At the ML model of the study of adsorption in HSE06+D4 (starting from r²SCAN's structures) level, the (100) surface of Co4Pb3Te5 (space group Pc) shows a H* adsorption energy ΔE_ads (hybrid DFT, HSE06+D4) of -0.2 eV. At the ML-RPBE level, orthorhombic Zn4RuLa(010) surface (space group Cmmm, #65) shows a RPBE adsorption energy of OOH of 2.1 eV. At the ML-RPBE level, the (100) surface of Ni3Pt13Sb16 (space group P2/m) shows a C adsorption energy (RPBE) of 4.0 eV. According to ML-r²SCAN, cubic AlGaCo2(311) surface (space group Fm-3m, #225) has an adsorption energy E_ads of H at the r2SCAN level of -0.8 eV. At the ML-r²SCAN level, triclinic C10H7BrClNO(031) surface (space group P-1, #2) shows an adsorption energy E_ads of C at the r2SCAN level of 4.6 eV. According to ML-RPBE, tetragonal ZnAu5Ca(001) surface (space group I-4m2, #119) has a RPBE adsorption energy of OH of -0.1 eV. According to an ML model of the study of adsorption in HSE06+D4 (starting from r²SCAN's structures), orthorhombic Co12Mg4AsN7(110) surface (space group Fdd2, #43) has a H* adsorption energy ΔE_ads (hybrid DFT, HSE06+D4) of -0.9 eV. According to ML-r²SCAN, hexagonal CoPbSiO4(11-21) surface (space group P63, #173) has a r2SCAN-calculated adsorption energy E_ads for H2O of -1.1 eV. At the ML model of the study of adsorption in HSE06+D4 (starting from r²SCAN's structures) level, the (111) surface of La2TmSi2 (space group P4/mbm) shows a HSE06-D4 adsorption energy of CO of -2.7 eV. According to an ML model of the study of adsorption in HSE06+D4 (starting from r²SCAN's structures), trigonal Mo2ZrO8(0001) surface (space group P-3m1, #164) has a HSE06-D4 adsorption energy of OH of 2.7 eV. According to ML-RPBE, orthorhombic In2ZnAg2S5(110) surface (space group C2221, #20) has a RPBE adsorption energy of NH3 of -0.8 eV. At the ML-r²SCAN level, orthorhombic Nb4W4V(010) surface (space group Fmmm, #69) shows a r2SCAN-calculated adsorption energy E_ads for NH3 of -1.1 eV. At the ML-r²SCAN level, monoclinic SnHgAg2S2Se2(100) surface (space group C2, #5) shows an adsorption energy E_ads of H at the r2SCAN level of 0.8 eV. At the ML model of the study of adsorption in HSE06 (starting from r²SCAN's structures) level, the (100) surface of UMgPt6 (space group P4/mmm) shows an E_ads of H2O (HSE06) of -0.6 eV. At the ML-r²SCAN level, the (001) surface of CaFe2In2 (space group I4/mmm) shows an adsorption energy E_ads of N at the r2SCAN level of -0.4 eV. At the ML-r²SCAN level, tetragonal BiTi2(001) surface (space group P4/nmm, #129) shows an adsorption energy E_ads of O at the r2SCAN level of -1.1 eV.